- GeSb$_{2}$Se$_{4}$ [Pbam]: ML-r2SCAN+rVV10 shear modulus 9.7 GPa